Estimated by a model fitted to DFT

surrogate HSE06 predicts that P on Si's site next to interstitial Be in diamond cubic Si in Fd-3m has an E_bind for Fermi level at the conduction band minimum (positive if bound) of 0.28 eV. estimated HSE06 predicts that a defect pair of interstitial H and interstitial C in 2H-WSe2 in P63/mmc has an E_bind for C(i)[2+] + H(i)[+] ⇌ (C(i)-H(i))[3+] (positive if bound) of -0.42 eV. ML-HSE06 gives a defect pair of Lu at the Ga position and Li at the Ga position in hexagonal GaN an E_bind for Fermi level at the valence band maximum (positive if bound) of 0.35 eV. estimated HSE06 predicts that As on N's site next to Fe on Al's site in wurtzite AlN in P63mc has an E_bind for As(N)[0] + Fe(Al)[0] ⇌ (As(N)-Fe(Al))[0] (positive if bound) of 0.54 eV. ML-estimated HSE06 gives a defect pair of Si at the O position and C at the Zr position in monoclinic ZrO2 an E_bind for Fermi level at the host's own trapped hole's level (positive if bound) of 2.18 eV. ML-estimated HSE06 gives a defect pair of F at the O position and B at the Ga position in monoclinic Ga2O3 an E_bind for Fermi level at the host's own trapped hole's level (positive if bound) of 0.15 eV. surrogate HSE06 predicts that a defect pair of Cd at the In position and Ca at the In position in bixbyite In2O3 has an E_bind for Ca(In)[−] + Cd(In)[0] ⇌ (Ca(In)-Cd(In))[−] (positive if bound) of 0.29 eV. ML-estimated HSE06 gives As on O's site next to O on Al's site in α-Al2O3 in R-3c an E_bind for Fermi level in the middle of the gap (positive if bound) of 3.47 eV. ML-predicted HSE06 predicts that Ag on Hf's site next to C on Hf's site in HfO2 in Pca21 has an E_bind for Ag(Hf)[3−] + C(Hf)[2−] ⇌ (Ag(Hf)-C(Hf))[5−] (positive if bound) of -0.04 eV. estimated HSE06 gives Ca on Y's site next to interstitial Cl in cubic Y2O3 in Ia-3 an E_bind for Ca(Y)[+] + Cl(i)[+] ⇌ (Ca(Y)-Cl(i))[2+] (positive if bound) of 0.83 eV. ML-HSE06 predicts that a defect pair of Bi at the Si position and Al at the Si position in zinc-blende SiGe (ordered alloy) has an E_bind for neutral defects (positive if bound) of 1.39 eV. ML-HSE06 gives Fe on Si's site next to Ti on Si's site in 4H-SiC in P63mc an E_bind for Fe(Si)[+] + Ti(Si)[0] ⇌ (Fe(Si)-Ti(Si))[+] (positive if bound) of 0.16 eV. surrogate HSE06 predicts that Cd on Zr's site next to Mn on Zr's site in HfZrO4 in Pc (an ordered alloy) has an E_bind for Cd(Zr)[2−] + Mn(Zr)[−] ⇌ (Cd(Zr)-Mn(Zr))[3−] (positive if bound) of -0.08 eV. estimated HSE06 gives a defect pair of Be at the Ga position and Ag at the In position in CuAu-type InGaAs2 (ordered alloy) an E_bind for Ag(In)[0] + Be(Ga)[−] + h⁺ ⇌ (Ag(In)-Be(Ga))[0] (positive if bound) of 0.13 eV. ML-estimated HSE06 predicts that a defect pair of interstitial Na and N at the F position in α-CaF2 has an E_bind for N(F)[2−] + Na(i)[+] ⇌ (N(F)-Na(i))[−] (positive if bound) of 1.62 eV. surrogate HSE06 gives Be on Ge's site next to In on Ge's site in diamond-cubic Ge in Fd-3m an E_bind for Be(Ge)[2−] + In(Ge)[−] + 2 h⁺ ⇌ (Be(Ge)-In(Ge))[−] (positive if bound) of 0.03 eV.